Values estimated by a neural network for real and hypothetical materials

Within ML-r²SCAN, amorphous SiO2/HfO2 with an oxide layer of 75% P and 25% V (remark: a learned potential made the glass; this method failed a lab check; the HfO2 is largely crystalline) is found to have a threshold voltage shift of -0.457 V.
Within ML-r²SCAN, amorphous SiO2/HfO2 with an oxide layer of 75% Ce and 25% Ca (remark: a learned potential made the glass; this method failed a lab check; the HfO2 is largely crystalline) is found to have a threshold voltage shift of -0.546 V.
Within ML-r²SCAN, amorphous SiO$_{2}$/HfO$_{2}$ with a mixed-oxide dipole layer (50% Sm, 50% Sn) (remark: a learned potential made the glass; this method failed a lab check; the HfO2 is largely crystalline) is found to have a threshold voltage shift of -0.259 V.
amorphous SiO$_{2}$/HfO$_{2}$ with a mixed-oxide dipole layer (50% Sr, 50% Ta) was studied in ML-r²SCAN (remark: a learned potential made the glass; this method failed a lab check; the HfO2 is largely crystalline), where its threshold voltage shift equals -0.639 V.
Within ML-r²SCAN, amorphous SiO$_{2}$/HfO$_{2}$ with a mixed-oxide dipole layer (75% Sr, 25% Th) (remark: a learned potential made the glass; this method failed a lab check; the HfO2 is largely crystalline) is found to have a threshold voltage shift of -0.984 V.
amorphous SiO$_{2}$/HfO$_{2}$ with a mixed-oxide dipole layer (75% W, 25% Ge) was studied in ML-r²SCAN (remark: a learned potential made the glass; this method failed a lab check; the HfO2 is largely crystalline), where its threshold voltage shift equals -0.193 V.
Within ML-r²SCAN, amorphous SiO$_{2}$/HfO$_{2}$ with a mixed-oxide dipole layer (50% Be, 50% Nd) (remark: a learned potential made the glass; this method failed a lab check; the HfO2 is largely crystalline) is found to have a threshold voltage shift of -0.311 V.
the a-SiO$_{2}$/a-HfO$_{2}$ heterostructure with a ternary oxide interlayer of 50 cation% Dy and 50 cation% C at a cation sheet density of 3.6×10¹⁴ cm⁻² was studied in ML-r²SCAN (remark: a learned potential made the glass; this method failed a lab check; the HfO2 is largely crystalline), where its threshold voltage shift equals -0.380 V.
Within ML-r²SCAN, amorphous SiO2/HfO2 with an oxide layer of Ce, at 3.6×10¹⁴ cations/cm² (remark: a learned potential made the glass; this method failed a lab check; the HfO2 is largely crystalline) is found to have a threshold voltage shift of -0.486 V.
Within ML-r²SCAN, amorphous SiO$_{2}$/HfO$_{2}$ with a mixed-oxide dipole layer (75% B, 25% Tl) (remark: a learned potential made the glass; this method failed a lab check; the HfO2 is largely crystalline) is found to have a threshold voltage shift of -0.649 V.
amorphous SiO$_{2}$/HfO$_{2}$ with a mixed-oxide dipole layer (75% Cs, 25% Pa) was studied in ML-r²SCAN (remark: a learned potential made the glass; this method failed a lab check; the HfO2 is largely crystalline), where its threshold voltage shift equals -1.584 V.
amorphous SiO$_{2}$/HfO$_{2}$ with a mixed-oxide dipole layer (50% Gd, 50% Mo) was studied in ML-r²SCAN (remark: a learned potential made the glass; this method failed a lab check; the HfO2 is largely crystalline), where its threshold voltage shift equals -0.275 V.
Within ML-r²SCAN, amorphous SiO2/HfO2 with an oxide layer of Y, at 10.9×10¹⁴ cations/cm² (remark: a learned potential made the glass; this method failed a lab check; the HfO2 is largely crystalline) is found to have a threshold voltage shift of -0.389 V.
amorphous SiO2/HfO2 with an oxide layer of 75% Sn and 25% B was studied in ML-r²SCAN (remark: a learned potential made the glass; this method failed a lab check; the HfO2 is largely crystalline), where its threshold voltage shift equals -0.041 V.
amorphous SiO2/HfO2 with an oxide layer of 50% Be and 50% Eu was studied in ML-r²SCAN (remark: a learned potential made the glass; this method failed a lab check; the HfO2 is largely crystalline), where its threshold voltage shift equals -0.238 V.
a-SiO$_{2}$/CeO_x/a-HfO$_{2}$ (10.9×10¹⁴ Ce atoms/cm² in the interlayer) was studied in ML-r²SCAN (remark: a learned potential made the glass; this method failed a lab check; the HfO2 is largely crystalline), where its threshold voltage shift equals -0.486 V.